## amorphous Ag80La10Al10 oxide
ML-r²SCAN with HSE06's shift results
remark: a learned potential made the glass; this method failed a lab check
estimated band gap energy by the Tauc method: 2.14 eV

## a-Ge22Se46Te32
ML-r²SCAN with HSE06's shift results
remark: a learned potential made the glass; this method failed a lab check
estimated band gap energy by the Tauc method: 1.11 eV

## amorphous Si42Al34B24 oxide
ML-r²SCAN with HSE06's shift results
remark: a learned potential made the glass; this method failed a lab check
estimated band gap energy by the Tauc method: 6.84 eV

## a-Hf0.59Ti0.22Ta0.11Al0.08O2.015
ML-r²SCAN with HSE06's shift results
remark: a learned potential made the glass; this method failed a lab check
estimated band gap energy by the Tauc method: 4.35 eV

## a-Ti0.49Nb0.36Si0.15O2.18
ML-r²SCAN with HSE06's shift results
remark: a learned potential made the glass; this method failed a lab check
estimated band gap energy by the Tauc method: 4.16 eV

## a-La0.55Hf0.41Si0.04O1.725
ML-r²SCAN with HSE06's shift results
remark: a learned potential made the glass; this method failed a lab check
estimated band gap energy by the Tauc method: 5.41 eV

## a-Ti0.96La0.04OxNy (N/(N+O) = 0.32)
ML-r²SCAN with HSE06's shift results
remark: a learned potential made the glass; this method failed a lab check
estimated band gap energy by the Tauc method: 3.10 eV

## a-Ga0.76Y0.24OxNy (N/(N+O) = 0.38)
ML-r²SCAN with HSE06's shift results
remark: a learned potential made the glass; this method failed a lab check
estimated band gap energy by the Tauc method: 3.12 eV